Values estimated by a neural network for known or invented materials:

Compound & Symmetry & System & Theory & Remark & Result \\
\hline
Al$_{2}$O$_{3}$ with a Ta$_{3}$Mo metal gate & - & - & ML-r2SCAN & a learned potential made the glass; this method failed a lab check & WF_eff 3.90 eV \\
AlZr$_{7}$N$_{8}$ & Fm$\bar{3}$m & - & ML-HSE06 & - & predicted band gap 0.00 eV \\
Pr & P63/mmc & dilute Mo solute & ML-r2SCAN & - & impurity solution energy relative to its pure element 1.68 eV \\
L-Mg$_{2}$NF (101)/cubic TiIr$_{3}$ (111), coincidence cell 2 & - & - & ML-r²SCAN+rVV10 & this method failed a lab check & work per unit area to separate the interface into two free surfaces 1.87 J/m² \\
TaVZn4Ni6O14 & P1 & - & ML-r²SCAN+U & - & electron effective mass m* 3.4 m0 \\
SrZnOSe & P2$_{1}$2$_{1}$2$_{1}$ & - & ML-r2SCAN & - & r2SCAN electronic dielectric constant 4.67 \\
BaNi$_{2}$As$_{2}$ & C2/m & - & ML-HSE06 & - & predicted band gap 0.00 eV \\
amorphous P58Y36Al6 oxide & - & - & ML-r²SCAN+rVV10 & a learned potential made the glass & E-modulus 69 GPa \\
R-3c AlF3(10-11) on P63/mmc InGaO3(0001) & - & - & ML-r²SCAN+rVV10 with HSE06 band edges & - & VBM of the film relative to the substrate -2.91 eV \\
monolayer ZrS3 on CoSi2(110) & - & - & ML-r²SCAN+rVV10 with HSE06 band edges & this method failed a lab check & n-type barrier height 0.15 eV \\
Sb$_{20}$Se$_{24}$S$_{56}$ glass (at.%) & - & - & ML-HSE06 & a learned potential made the glass & predicted electronic gap not counting tail states 1.94 eV \\
SrCuSbOSe$_{2}$ & P2$_{1}$/m & - & ML-HSE06 & - & predicted band gap 1.86 eV \\
K$_{3}$ZnMn$_{2}$Cl$_{9}$ & R3m & - & ML-r²SCAN+U+rVV10 & - & electron effective mass m* 0.58 m0 \\
Sb2O3 & Pccn & Sn on Sb's site, in the growth that favours it most & ML-r²SCAN with HSE06 band edges & further charges may be stable & formation energy with the Fermi level at midgap 0.87 eV \\
Sc$_{3}$VSi$_{2}$(111) & Fmm2 & - & ML-r2SCAN & - & fluorine adsorption energy calculated with the r²SCAN functional -3.12 eV \\
Ni4TiGeO8 & F-43m & - & ML-HSE06 & - & electronic contribution to the dielectric constant 4.33 \\
AgFeS$_{2}$ & C2/m & - & ML-r²SCAN and HSE06 & - & static dielectric constant ε$_{0}$ 13.0 \\
C$_{2}$H$_{4}$N$_{6}$O$_{2}$ & C2/c & - & ML-r²SCAN+rVV10 & without LO-TO splitting & highest Γ-point phonon frequency 3308 cm⁻¹ \\
Ca2In5Sn3 & Cmmm & - & ML-r2SCAN & - & shear modulus 9.3 GPa \\
Ag$_{2}$CdSiTeSe$_{3}$ & Cm & - & ML-r²SCAN and r²SCAN+rVV10 & - & electronic contribution to the dielectric constant 7.76 \\
amorphous K44Se56 & - & - & ML-r2SCAN & a learned potential made the glass & static relative permittivity ε$_{r}$ 10.9 \\
GdYCu$_{2}$Sn$_{2}$Te$_{2}$Se$_{4}$ & C2/c & - & ML-r²SCAN+rVV10 & - & predicted band gap 1.04 eV \\
Sr2MgMoO6 & Fm-3m & Li on Sr's site, in the growth that favours it most & ML-r²SCAN with HSE06 band edges & further charges may be stable & formation energy with the Fermi level at midgap 1.76 eV \\
As$_{2}$H$_{22}$C$_{32}$SeO & Pnnm & - & ML-r²SCAN+rVV10 & - & predicted band gap 2.28 eV \\